Output of a DFT surrogate for real and hypothetical materials.

Calculations on the (010) surface of SrCu4Se3 (space group Cmcm) (from the bulk band edges) with ML-HSE06 yield an electron affinity of 2.81 eV.
Calculations on the (001) surface of BaSb2Al4O12 (space group C2/c) (from the bulk band edges) with ML-HSE06 yield an electron affinity of 2.02 eV.
Calculations on the (001) surface of CuGeF6 (space group P-1) (from the bulk band edges) with ML-HSE06 yield an electron affinity of 6.42 eV.
With ML-r²SCAN, we obtain for the (100) surface of calcium hafnium oxide Ca2Hf3O8 (space group C2/m) (from the bulk band edges) an electron affinity of -0.37 eV.